Neural-network predictions for possibly hypothetical materials.

ML-r2SCAN meta-GGA run on SrYAuAl in P4mm, #99 finished: imaginary part of the relative permittivity at 633 nm = 14.1
ML-r2SCAN meta-GGA run on Ti2Fe in Cmcm, #63 finished: imaginary part of the relative permittivity at 633 nm = 29.5
ML-r2SCAN meta-GGA run on Sr2Pd4Pt3Cu in P-4m2, #115 finished: imaginary part of the relative permittivity at 633 nm = 18.4
ML-r2SCAN meta-GGA run on Ca2In3 in Fdd2, #43 finished: imaginary part of the relative permittivity at 633 nm = 20.2